{"formula": "ordered Zn0.75Mg0.25S", "sg": "I-42m, No. 121", "case": "zinc vacancy hopping, ion charge: 2, path: the easiest", "xc": "ML-HSE06 on a learned potential's paths", "migration barrier E_m [eV]": 1.1}